These calculated values have been blurred a little, so none is exact

approximate r2SCAN gives the 0 state of the interstitial C atom in GeO2 (P3121) (α-quartz) a rate-limiting migration barrier (along [0 0 1]) of 2.63 eV.
approximate HSE06 gives Hf on In's site next to interstitial O in crystalline InGaZnO4, with Ga and Zn ordered in rows a transition level below conduction band (+1/-1) of 0.45 eV.
approximate HSE06 gives chlorine on the oxygen site next to a Sr_Zr substitution in monoclinic ZrO2 (P21/c) a -1/-2 thermodynamic level below the CBM of 0.12 eV.
approximate HSE06 gives Be on Ga's site in β-Ga2O3 a 0/-1 thermodynamic level below the CBM of 3.53 eV.
approximate HSE06 gives Sn occupying one Hf site with the C_O substitutional defect as its nearest neighbour in monoclinic HfO2 (P21/c) (remark: the host may rearrange around C_O–Sn_Hf(+6); C_O–Sn_Hf(+6) may not be converged) a +6/+4 thermodynamic level below the CBM of 3.93 eV.
approximate HSE06 hybrid DFT predicts that a silicon antisite on the carbon site neighboring vanadium on the silicon site in 4H-SiC has an E_bind for neutral defects (positive = bound) of 1.12 eV.
approximate HSE06 gives the Si_Hf-Si_Hf pair in HfSiO4 (I41/amd) a complex binding energy, Si_Hf(0) + Si_Hf(0) → Si_Hf–Si_Hf(0) of 1 eV.
approximate HSE06 predicts that an extra, interstitial oxygen atom beside the germanium vacancy in zinc-blende SiGe (F-43m) (an ordered alloy) (remark: v_Ge–O_i can rearrange into a lower defect; v_Ge(0) can rearrange into a lower defect) has a binding energy (positive if they attract) (between neutral defects) of 1.95 eV.
approximate HSE06 predicts that Ta migration by the interstitial mechanism in Si (Fd-3m) (diamond-cubic, charge +1, unpaired electrons: 2) has an activation energy for migration (in all three dimensions) of 2.58 eV.
approximate HSE06 gives the Mg_Al-V_Al pair in alpha-Al2O3 (remark: Mg_Al–v_Al(+2) can rearrange into a lower defect; the host may rearrange around Mg_Al–v_Al(+2); Mg_Al–v_Al(+1) can rearrange into a lower defect; the host may rearrange around Mg_Al–v_Al(+1); Mg_Al–v_Al can rearrange into a lower defect) a E(+2/+1) − E_VBM of 0.61 eV.
approximate HSE06 gives the nearest-neighbour pair of the N vacancy and the Al-on-B substitution in bulk hexagonal BN (remark: Al_B–v_N(-1) has rearranged away from the named sites) a transition level above valence band (0/-1) of 3.89 eV.
approximate HSE06 predicts that a Nb_Ti substitution beside substitutional gallium on the titanium sublattice in rutile TiO2 (P42/mnm) (remark: sensitive to the host's soft mode) has a binding energy (positive if they attract) (between neutral defects) of 2.93 eV.
approximate HSE06 predicts that the nearest-neighbour configuration of a single O interstitial and H at an interstitial site in α-quartz SiO2 has a binding energy with the Fermi level at mid-gap of 3.27 eV.
approximate HSE06 gives an empty O lattice site immediately neighbouring a vacancy on the O sublattice in HfZrO4 (Pc) (an ordered alloy) an energy gain upon v_O(0) + v_O(0) → v_O–v_O(0) of -0.3 eV.
approximate HSE06 predicts that Mg at a site normally held by Ga next to substitutional In on the Ga site in zinc-blende GaAs (F-43m) has a binding energy evaluated at the conduction band's bottom of 0.14 eV.
approximate HSE06 predicts that a nearest-neighbor pair of Mg at an In site and Ge replacing an In atom in bixbyite In2O3 has a binding energy (positive if they attract) (Ge_In(+1) + Mg_In(-1) → Ge_In–Mg_In(0)) of 0.29 eV.
approximate HSE06 gives the interstitial O atom with charge 0 in InP (zinc-blende) a kinetic barrier to long-range diffusion (in all three dimensions) of 2.39 eV.
approximate HSE06 gives the nearest-neighbour configuration of the V_O defect and one Ga atom in place of a host Zn atom in zincite (ZnO) a binding energy for Ga_Zn(+1) + v_O(0) → Ga_Zn–v_O(+1) of -0.5 eV.
approximate HSE06 gives a complex of F on the N sublattice and an interstitial H atom at nearest-neighbour separation in wurtzite GaN a binding energy in the neutral charge state of 1.84 eV.
approximate HSE06 predicts that a vacant O site in bixbyite Y2O3 (remark: at or just beyond a band edge in HSE06) has a ε(-1/-2) referenced to the valence band edge of 5.7 eV.
approximate HSE06 gives La on Ca's site next to interstitial F in α-CaF2 an association energy for La_Ca(+1) + F_i(-1) → La_Ca–F_i(0) of 0.65 eV.
approximate HSE06 gives migration of interstitial He in BeO (P63mc) (wurtzite, charge 0) a migration barrier (along [0 0 1]) of 1.57 eV.
approximate HSE06 predicts that Zn on Ga's site next to a vacancy of Sb in zinc-blende GaSb (remark: v_Sb can rearrange into a lower defect) has a binding energy associated with Zn_Ga(-1) + v_Sb(+1) → Zn_Ga–v_Sb(0) of 0.74 eV.
approximate HSE06 predicts that N on the O site beside a F_O substitution in cubic Sc2O3 (Ia-3) has a ε(+1/0) − E_V of 1.86 eV.